Surrogate-model predictions

Q: What does ML-estimated r2SCAN+rVV10 give for trigonal La2O3 (0001)/K2MgH4 (001)?
A: The interface separation energy is 0.3 J/m^2.

Task: estimate the ML-estimated r2SCAN+rVV10 result for Fe4N (100)/Ta2C (0001).
Answer: interface separation energy 5.4 J/m^2

Q: What does ML-estimated r2SCAN+rVV10 give for Au (111)/Pb (111)?
A: The interface separation energy is 1.7 J/m^2.

Q: What does ML-estimated r2SCAN+rVV10 give for Rh2P (100)/Re (0001)?
A: The interface separation energy is 5.4 J/m^2.

Task: estimate the ML-estimated r2SCAN+rVV10 result for Pmmn Cu3Ge(001) on P4/mmm Ba2Nb5O9(001).
Answer: interface separation energy 1.4 J/m^2

Task: estimate the ML-estimated r2SCAN+rVV10 result for Be (0001)/MgAl2Se4 (0001) (remark: this method failed a lab check: work of separation).
Answer: interface separation energy 0.2 J/m^2

Q: What does ML-estimated r2SCAN+rVV10 give for Ca4As2O (001)/SrTe (100)?
A: The interface separation energy is 1.1 J/m^2.

Q: What does ML-estimated r2SCAN+rVV10 give for NiSi (001)/TbTe (100)?
A: The interface separation energy is 1.6 J/m^2.

Q: What does ML-estimated r2SCAN+rVV10 give for Al-terminated Ti3AlC2 (0001) with a Ba (110) overlayer (remark: this method has passed no lab check, and failed one on pairs that react)?
A: The work of interfacial separation per unit area is 1.6 J/m^2.

Task: estimate the ML-estimated r2SCAN+rVV10 result for W2B (101) with a Cu (111) overlayer (remark: this method has passed no lab check, and failed one on pairs that react).
Answer: work of interfacial separation per unit area 3.9 J/m^2

Task: estimate the ML-estimated r2SCAN+rVV10 result for AcH2 (110)/hexagonal La (0001).
Answer: interface separation energy 1.6 J/m^2

Q: What does ML-estimated r2SCAN+rVV10 give for Hf5Te4 (110)/Mo (111)?
A: The interface separation energy is 2.1 J/m^2.

Q: What does ML-estimated r2SCAN+rVV10 give for IrSi (011) with an Ag (111) overlayer (remark: this method has passed no lab check, and failed one on pairs that react)?
A: The work of interfacial separation per unit area is 2.2 J/m^2.

Q: What does ML-estimated r2SCAN+rVV10 give for MoP (10-11)/PdSe2 (001) (remark: this method failed a lab check: work of separation)?
A: The interface separation energy is 1.6 J/m^2.

Task: estimate the ML-estimated r2SCAN+rVV10 result for PdCoO2 (01−12) with a La (111) overlayer (remark: this method has passed no lab check, and failed one on pairs that react).
Answer: work of interfacial separation per unit area 3.3 J/m^2

Q: What does ML-estimated r2SCAN+rVV10 give for LaRh (001)/Pd2Si (0001)?
A: The interface separation energy is 2.8 J/m^2.

Task: estimate the ML-estimated r2SCAN+rVV10 result for NiAl (110)/NbIr (101).
Answer: interface separation energy 3.8 J/m^2

Q: What does ML-estimated r2SCAN+rVV10 give for LaS (100)/cubic NbN (100)?
A: The interface separation energy is 1.2 J/m^2.

Q: What does ML-estimated r2SCAN+rVV10 give for YRh2 (100)/CuBSe2 (101) (remark: this method failed a lab check: work of separation)?
A: The interface separation energy is 2.6 J/m^2.

Task: estimate the ML-estimated r2SCAN+rVV10 result for LiYF4 (112) with a Bi (0001) overlayer (remark: this method failed a lab check: a work of adhesion's change between two substrates).
Answer: work of interfacial separation per unit area 0.2 J/m^2

Q: What does ML-estimated r2SCAN+rVV10 give for monoclinic MoO2 (100)/IrGe (011)?
A: The interface separation energy is 1.1 J/m^2.

Task: estimate the ML-estimated r2SCAN+rVV10 result for GdSb (100)/TaB (010).
Answer: interface separation energy 2.9 J/m^2

Task: estimate the ML-estimated r2SCAN+rVV10 result for Pt2Ge3 (100)/TbPO4 (100) (remark: this method failed a lab check: work of separation).
Answer: interface separation energy 0.8 J/m^2

Q: What does ML-estimated r2SCAN+rVV10 give for Li (111)/hexagonal MoS2 (0001) (remark: this method failed a lab check: work of separation)?
A: The interface separation energy is 1.2 J/m^2.